Estimates, from a fitted model

Columns: ML-estimated volume per atom V₀ [Å³]; ML-estimated bulk modulus [GPa]; ML-estimated thermal conductivity k [W/(m K)]
Ag4TaC2I4O2 = 25.3 20 0.55
AgIr0.7Ru0.3S2O8 (C2/m) = 12.64 53 2.39
Zn2BaO4 = 13.95 100 2.08
TaNaSiO5 = 12.35 90 2.73
SnMgGeO5 = 11.96 130 5.8
SbSRu = 18.11 130 10.4
Cr6LiGe4 = 13.91 100 3.50
Al2Cd = 19.07 66 101